Predictions of a model fitted to DFT for materials that may not exist

When a-Se52Ge38Si10 is calculated with an ML model of a learned potential, the ρ_mass is 4.28 g/cm3.